Machine-learning estimates, not calculations

| crystal | theory | remark | result |
|---|---|---|---|
| Pbca ZnSb(100) on I4/mmm K2MgH4(001) | ML-r²SCAN+rVV10 | - | work of separation (WoS) 0.3 J/m^2 |
| P6422 TaSi2(0001) on R-3 La4Ti3O12(0001) | ML-r²SCAN+rVV10 | this method failed a lab check: work of separation | work of separation (WoS) 1.3 J/m^2 |
| Pd(001) on a PdSi(011) substrate | ML-r²SCAN+rVV10 | this method has passed no lab check, and failed one on pairs that react | interfacial cleavage energy 3.9 J/m^2 |
| Rh(111) on an anatase-type TiO₂(001) substrate | ML-r²SCAN+rVV10 | this method failed a lab check: a work of adhesion's change between two substrates | interfacial cleavage energy 1.5 J/m^2 |
| trigonal Ta₂C(01-11) covered by cubic AuZn(110) | ML-r²SCAN+rVV10 | - | work of separation (WoS) 2.8 J/m^2 |
| tetragonal CdSnP₂(110) covered by rhombohedral RbErS₂(0001) | ML-r²SCAN+rVV10 | - | work of separation (WoS) 0.2 J/m^2 |
| NiAl(110) on HfGeO4(112) (scheelite structure) | ML-r²SCAN+rVV10 | this method failed a lab check: a work of adhesion's change between two substrates | interfacial cleavage energy 1.7 J/m^2 |
| hexagonal MoS₂(0001) covered by TiO₂(101) (P4₂/mnm) | ML-r²SCAN+rVV10 | - | work of separation (WoS) 0.4 J/m^2 |
| orthorhombic GdAlO₃(110) covered by hexagonal Dy(0001) | ML-r²SCAN+rVV10 | this method failed a lab check: work of separation | work of separation (WoS) 2 J/m^2 |
| hexagonal CdS(0001)A covered by trigonal HfTe₂(0001) | ML-r²SCAN+rVV10 | this method failed a lab check: work of separation | work of separation (WoS) 0.3 J/m^2 |
| antifluorite Be₂C(111) covered by hexagonal GaN(10-10) | ML-r²SCAN+rVV10 | - | work of separation (WoS) 2.7 J/m^2 |
| inverse perovskite Ti₃InN(100) covered by tetragonal Co₂B(110) | ML-r²SCAN+rVV10 | - | work of separation (WoS) 4.5 J/m^2 |